Compound, Space group, Case, Functional, Result
TiO(SeO3), P212121, (011) slab, ML-r2SCAN, valence band maximum below the vacuum level 7.65 eV
Ga8CuAu2 intermetallic, C2/m, (021) slab, ML-r2SCAN, work function φ 4.31 eV